Estimates, from a fitted model

# ML-estimated Young's modulus E [GPa]
Ta0.33Fe0.414Co0.036Ge0.22, 268
AuIn [P63/mmc], 64
CoSn5Ti, 112
DyO4Sb, 180
Mn3Zn0.15Sn0.85N0.76, 155